Ta2C/Si(110) stack / ML-r2SCAN with HSE06 band edges (remark: this method failed a lab check) / electron Schottky barrier: 0.33 eV
Zr2BN [Cmcm] / ML-DFT (r2SCAN) / K_0: 216 GPa
Ti3Al(10-10) [P6_3/mmc] on a VN(100) [Fm-3m] substrate / ML-r2SCAN+rVV10 (remark: this method failed a lab check) / work of interfacial separation: 3.57 J m⁻²
AlGaNi2 [P4/mmm] / ML-DFT (r2SCAN) / K_0: 178 GPa